Machine-learning estimates, not calculations

{"formula": "CoAl (110)/SiO2 (100) (rutile type) interface", "xc": "ML-r2SCAN+rVV10", "remark": "this method failed a lab check: a work of adhesion's change between two substrates", "work of separation [J/m²]": 0.4}
{"formula": "tetragonal AgAuF4 (110) covered by tetragonal FePd (001)", "xc": "ML-r2SCAN+rVV10", "remark": "this method failed a lab check: work of separation", "work of separation [J/m²]": 3}
{"formula": "hexagonal Re (10-11) covered by orthorhombic CuSe2 (010)", "xc": "ML-r2SCAN+rVV10", "work of separation [J/m²]": 3.3}
{"formula": "tetragonal ZrH2 (101) covered by orthorhombic Nb2B3 (111)", "xc": "ML-r2SCAN+rVV10", "work of separation [J/m²]": 2.7}
{"formula": "Pm-3m TiRe(100) on P63/mmc Ti3SiC2(0001)", "xc": "ML-r2SCAN+rVV10", "work of separation [J/m²]": 6.6}
{"formula": "hexagonal SrCuAs (0001) covered by orthorhombic PdGe (101)", "xc": "ML-r2SCAN+rVV10", "remark": "this method failed a lab check: work of separation", "work of separation [J/m²]": 1.2}
{"formula": "Na (110)/anti-anatase-structured Mo2N (001) interface", "xc": "ML-r2SCAN+rVV10", "remark": "this method has passed no lab check, and failed one on pairs that react", "work of separation [J/m²]": 1.2}
{"formula": "Ba (110)/wurtzite-structured ZnO (11−20) interface", "xc": "ML-r2SCAN+rVV10", "remark": "this method failed a lab check: a work of adhesion's change between two substrates", "work of separation [J/m²]": 1.5}
{"formula": "cubic CaO (100) covered by cubic YIr2 (100)", "xc": "ML-r2SCAN+rVV10", "remark": "this method failed a lab check: work of separation", "work of separation [J/m²]": 1.1}
{"formula": "trigonal MgCl2 (0001) covered by trigonal PdTe2 (0001)", "xc": "ML-r2SCAN+rVV10", "remark": "this method failed a lab check: work of separation", "work of separation [J/m²]": 0.2}
{"formula": "orthorhombic Au2O3 (100) covered by orthorhombic Ca2SnO4 (101)", "xc": "ML-r2SCAN+rVV10", "work of separation [J/m²]": 1.7}
{"formula": "Ga (010)/Co2Si-structured Ni2Si (101) interface", "xc": "ML-r2SCAN+rVV10", "remark": "this method has passed no lab check, and failed one on pairs that react", "work of separation [J/m²]": 2.7}